| Crystal | Space group | Method | CBM effective mass [m0] |
|---|---|---|---|
| monoclinic SbMnO3 | C2/c, no. 15 | ML-r2SCAN+U | 1.41 |